Values estimated by a neural network

* Mg19Sc4Ca6 in F-43m, no. 216: ML-PBEsol E_f 0.0 eV/atom
* film of monoclinic La2SiO5(100) on cubic InSb(110): ML-r2SCAN+rVV10 (remark: this method failed a lab check) work of separation 0.5 J/m²
* cubic LaPt2(110) on top of cubic ZnAl2S4(110): ML-r2SCAN+rVV10 with HSE06 band edges (remark: this method failed a lab check) electron barrier height 0.9 eV
* YScO3/Ba0.5Ca0.5Sn0.75Ti0.25O3 on SrZr0.5Sn0.5O3(001): an ML model of a dielectric-dependent hybrid with spin–orbit coupling (remark: this method failed a lab check) CBO (Ba0.5Ca0.5Sn0.75Ti0.25O3 relative to YScO3) -2.1 eV